Output of a DFT surrogate for known or invented materials (not calculations).

Task: estimate the ML-r2SCAN result for Au6Zn9Ti2Y (R3m).
Answer: incompressibility 119 GPa

Task: estimate the ML-r2SCAN result for a Ga10TaTi2Sc7(1 0 -3) slab (P2/m).
Answer: vacuum work function 4.0 eV

Task: estimate the ML-r2SCAN result for a Mn3Nb2Ta(1 0 0) slab (Cmmm).
Answer: surface energy γ 3.0 J m⁻²

Q: What does ML-r2SCAN give for Al3CaGe (I4mm)?
A: The estimated band gap is 0.0 eV.

Task: estimate the ML-r2SCAN result for SrZnCr3 (I4mm).
Answer: ρ(300 K) 52 micro-ohm cm

Q: What does ML-r2SCAN+rVV10 give for RuZrP2 (Cm)?
A: The estimated band gap is 0.0 eV.

Q: What does ML-r2SCAN give for RhSiP (P2_1)?
A: The average electron effective mass is 0.6 m0.

Q: What does ML-r2SCAN give for Hg2Cu3Na4GeO8 (C2/m)?
A: The formation enthalpy is -1.2 eV atom⁻¹.